Surrogate-model predictions

ML-estimated HSE06 gives Lu on Si's site next to interstitial O in β-Si3N4 (remark: shallow levels aren't counted) a depth of the -1/-2 level below the CBM of 2.47 eV. ML-predicted HSE06 gives Ge on La's site next to Te on O's site in hexagonal La2O3 (remark: shallow levels aren't counted) a +7/+5 thermodynamic level below the CBM of 4.69 eV. ML-HSE06 gives the nearest-neighbour configuration of a single Al atom replacing Ge and substitutional Sb on the Ge site in quartz-type GeO2 (remark: shallow levels aren't counted) a E_C − ε(0/-1) of 0.05 eV. estimated HSE06 predicts that W occupying one Al site with H at an interstitial site as its nearest neighbour in theta-Al2O3 [C2/m] (remark: shallow levels aren't counted) has a ε(+2/+1) measured down from the conduction band edge of 3.54 eV. estimated HSE06 predicts that Cl on Te's site next to Sn on Zn's site in ZnTe [F-43m] (remark: shallow levels aren't counted) has a transition level below conduction band (+1/-1) of 0.48 eV. ML-HSE06 gives the Li_i defect and a single O interstitial on neighbouring sites in low quartz (SiO2) (remark: shallow levels aren't counted) a transition level below conduction band (0/-1) of 4.6 eV. surrogate HSE06 gives a complex of Al at a Ti site and Te at an O site in rutile TiO2 (remark: shallow levels aren't counted) a ε(+5/+3) measured down from the conduction band edge of 2.49 eV. ML-estimated HSE06 predicts that a complex of aluminum in place of one molybdenum atom and yttrium substituting for molybdenum in bulk 2H-MoS2 (remark: shallow levels aren't counted) has an energy of the -1/-2 transition below the conduction band bottom of 1.11 eV. ML-predicted HSE06 gives Ga at a site normally held by Zn paired with one Sn atom in place of a host Zn atom at nearest-neighbour distance in zinc-blende ZnSe [F-43m] (remark: shallow levels aren't counted) a CBM-referenced depth of ε(+3/+1) of 1.19 eV. ML-HSE06 predicts that a substitutional palladium atom next to a vanadium interstitial defect in diamond cubic Si (remark: shallow levels aren't counted) has an E_c − ε(2+/+) of 1.1 eV. ML-predicted HSE06 predicts that an extra Be atom between lattice sites and a vacant Ga site on neighbouring sites in wurtzite GaN (remark: shallow levels aren't counted) has a charge transition level (0/-1) below the conduction band minimum of 1.68 eV. ML-estimated HSE06 gives a complex of a C atom occupying a N site and a Ni_i interstitial in cubic BN (remark: shallow levels aren't counted) a transition level below conduction band (0/-1) of 1.45 eV. estimated HSE06 gives hafnium at a beryllium site next to silicon substituting for beryllium in wurtzite BeO [P63mc] (remark: shallow levels aren't counted) a E_C − ε(+2/0) of 3.1 eV. estimated HSE06 predicts that Cl on S's site next to Ti on W's site in bulk 2H-WS2 (remark: shallow levels aren't counted) has a depth of the 0/-1 level below the CBM of 1.35 eV. surrogate HSE06 predicts that a vacancy on the Ga site beside Fe substituting for In in crystalline InGaZnO4, with Ga and Zn ordered in rows (remark: shallow levels aren't counted) has a +2/+1 level below the conduction band minimum of 2.86 eV. ML-HSE06 predicts that the La_Ga-Mn_i pair in zinc-blende GaAs (remark: shallow levels aren't counted) has an energy of the +2/+1 transition below the conduction band bottom of 1.02 eV. ML-HSE06 predicts that a vacancy left by a missing Hf atom with Ba occupying one Hf site as its nearest neighbour in m-HfO2 (remark: shallow levels aren't counted) has a depth of the -2/-4 level below the CBM of 3.29 eV. ML-estimated HSE06 gives the Cl_i defect adjacent to P occupying one Ge site in diamond-cubic Ge (remark: shallow levels aren't counted) a ε(+2/+1) measured down from the conduction band edge of 0.48 eV. ML-HSE06 predicts that an interstitial Cr atom and substitutional Mn on the Ga site side by side in zinc-blende GaP [F-43m] (remark: shallow levels aren't counted) has a 0/-1 level below the conduction band minimum of 0.46 eV. ML-predicted HSE06 gives Sr replacing a Ga atom paired with a Zn atom occupying a Ga site in zinc-blende GaSb (remark: shallow levels aren't counted) a 0/-1 level below the conduction band minimum of 0.69 eV. ML-estimated HSE06 gives manganese on the scandium site paired with molybdenum in place of one scandium atom in cubic Sc2O3 [Ia-3] (remark: shallow levels aren't counted) a distance of the +2/+1 level below the conduction band of 3.3 eV. ML-predicted HSE06 gives a nearest-neighbor pair of a Nb_Si substitution and chlorine on the oxygen site in hafnon, HfSiO4 (remark: shallow levels aren't counted) an energy of the 0/-2 transition below the conduction band bottom of 1 eV. estimated HSE06 gives the Se_O-W_Ga complex in monoclinic Ga2O3 (remark: shallow levels aren't counted) a +7/+5 thermodynamic level below the CBM of 4.16 eV. ML-estimated HSE06 gives a complex of Sn substituting for Sr and the O monovacancy at nearest-neighbour separation in tetragonal SrTiO3 (remark: shallow levels aren't counted) a CBM-referenced depth of ε(+4/+2) of 0.84 eV. estimated HSE06 gives Sb on Si's site next to Sc on Si's site in 4H-SiC (remark: shallow levels aren't counted) a +1/0 level below the conduction band minimum of 2.98 eV. ML-predicted HSE06 hybrid DFT predicts that a vacancy of N next to interstitial vanadium (V, which isn't a vacancy) in wurtzite AlN [P63mc] (remark: shallow levels aren't counted) has a (3+/2+) level's depth below the conduction band minimum of 4 eV. surrogate hybrid DFT (HSE06) gives interstitial Cr next to a vanadium-for-Ge substitution in zincblende Si0.5Ge0.5 (an ordered alloy) (remark: shallow levels aren't counted) a (+/2+) CTL below the CBM of 0.98 eV. estimated HSE06 predicts that the I_O substitutional defect in the first coordination shell of Zn on the Hf sublattice in HfZrO4 [Pc] (an ordered alloy) (remark: shallow levels aren't counted) has a -1/-3 transition level relative to the CBM (downward) of 0.43 eV. estimated HSE06 gives the Ti_C-C_i pair in C [Fd-3m] (remark: shallow levels aren't counted) a depth of the +1/0 level below the CBM of 4.15 eV.